All values below are estimates from a machine-learned model of what the named method would give, not calculations or measurements. Some random noise has been added.

The binding energy (cost of moving the two defects far apart, all species neutral) for a single Ru atom replacing Hf and the Li_i defect in adjacent positions in the HfO2 (P21/c) lattice, according to ML-HSE06, is 5.3 eV.
Within the ML-HSE06 approximation, the pair binding energy (energy of the isolated neutral defects minus that of the neutral pair) for the 1NN complex of the Cu_i defect with one Br atom in place of a host O atom in β-Ga2O3 takes the value about -0.8 eV.
[ML-HSE06] The association energy (energy released on pairing, with all species neutral) for rutile TiO2 containing one Nb atom in place of a host Ti atom and an empty Ti lattice site as nearest neighbours is about 2.97 eV.
ML-HSE06 neutral-pair binding energy (positive when the pair is more stable than its separate neutral parts) for an interstitial Au atom paired with the Sc-on-Cd substitution at nearest-neighbour distance in CdTe (F-43m): 1.2 eV.
The ML-HSE06 value of the neutral binding energy (referenced to the two isolated neutral defects, positive if pairing is favoured) for the C interstitial and an interstitial B atom in adjacent positions in the Al2O3 (C2/m) lattice is 5.2 eV.
As for a pair of adjacent defects in wurtzite ZnO comprising interstitial O and a single Ti interstitial, the pair dissociation energy (energy needed to split the neutral pair into isolated neutral defects) with ML-HSE06 comes out at about 4.8 eV.
For Li at an interstitial site immediately neighbouring one Co atom in an interstitial position in BN (F-43m), the binding energy (cost of moving the two defects far apart, all species neutral) at the ML-HSE06 level of theory is about 2.0 eV.
Q: What is the ML-HSE06 neutral binding energy (referenced to the two isolated neutral defects, positive if pairing is favoured) for substitutional Ge on the Sc site next to the O vacancy in Sc2O3 (Ia-3)? A: 0.91 eV.
Method: ML-HSE06; property: binding energy (energy released when two neutral defects form a neutral pair); structure: the Cl-on-O substitution immediately neighbouring substitutional Li on the Sc site in bixbyite Sc2O3; value: about 5.78 eV.
The ML-HSE06 number for the binding energy (drop in energy from two distant neutral defects to one neutral pair) of the first-neighbour pair formed by interstitial N and the Mn_i defect in CeO2 (Fm-3m) is 3.5 eV.
What does ML-HSE06 give for the neutral-pair binding energy (positive when the pair is more stable than its separate neutral parts) of a complex of Au at a site normally held by Zn and a vacancy left by a missing Zn atom at nearest-neighbour separation in ZnS? 0.4 eV.
Method: ML-HSE06; property: binding energy (energy released when two neutral defects form a neutral pair); structure: a vacancy on the Te sublattice in monolayer MoTe2 after capturing one Co atom adsorbed on the sheet; value: 1.0 eV.
